These calculated values have been blurred a little, so none is exact

According to approximate HSE06, La diffusing interstitially in monoclinic zirconium oxide (No. 14) (charge state +3) has an Em along [1 -1 0] of 2.15 eV.